{"formula": "Ga1 K3 Se3", "sg": "C2/m", "xc": "ML-r2SCAN meta-GGA", "r2SCAN gap without the coupling [eV]": 2.71}
{"formula": "NaRaAmWO6", "sg": "F-43m", "xc": "ML-r²SCAN shifted to the HSE06 gap", "direct absorption at 589 nm [per μm]": 0.0}
{"formula": "Al1 N3 Sc2 V2", "sg": "P6_3/mmc", "xc": "ML-r2SCAN meta-GGA", "Poisson ratio": 0.188}
{"formula": "Mg1 P3 Sc2", "sg": "P4/mmm", "xc": "ML-r2SCAN meta-GGA", "cohesive energy [eV/atom]": 4.47}
{"formula": "Ca1 Si1 Sr1", "sg": "Pnma", "xc": "ML-r2SCAN meta-GGA", "mean longitudinal polar phonon [meV]": 27.4}
{"formula": "Co9 Cr1 V2", "sg": "P4/mmm", "xc": "ML-r2SCAN meta-GGA", "resistivity times mean free path along best axis [×10⁻¹⁶ Ω m²]": 10.7}
{"formula": "Ca1 Ir1 Si1", "sg": "P2_1/c", "xc": "ML-r2SCAN meta-GGA", "interband ε2 (1.5 eV)": 17.8}
{"formula": "VSi3", "sg": "P63/mmc", "xc": "ML-r2SCAN meta-GGA", "volume [Å³ per atom]": 13.9}
{"formula": "Au2 Ni1 Sc4 Zn1", "sg": "I-4m2", "xc": "ML-r2SCAN meta-GGA", "daylight through a 10 nm film [%]": 43.5}
{"formula": "Ni11 O20 Ta1 Ti4", "sg": "C2/c", "xc": "ML-r²SCAN+U", "lead of parallel spins over the best other order [meV per magnetic atom]": -28}
{"formula": "MgLaPdGe2", "sg": "C2/m", "xc": "ML-r2SCAN meta-GGA", "hydrostatic bulk modulus [GPa]": 82}
{"formula": "Sr3Pd2In9", "sg": "Immm", "xc": "ML-r2SCAN meta-GGA", "interband ε2 (0.75 eV)": 45.2}
{"formula": "Au4 Ba1 Cs3 F9", "sg": "R-3", "xc": "ML-r2SCAN meta-GGA", "gap slope with pressure [meV/GPa]": -5}
{"formula": "O29 P1 Ta7 Ti3", "sg": "P2_1", "xc": "ML-r2SCAN meta-GGA", "widest phonon gap [cm-1]": 119}
{"formula": "Hf1 Nb1 Pd2", "sg": "P4/mmm", "xc": "ML-r2SCAN meta-GGA", "reflectance (450 nm) [%]": 41.5}
{"formula": "As4 Ba3 In2", "sg": "Pnma", "xc": "ML-HSEsol", "density [g/cm³]": 5.64}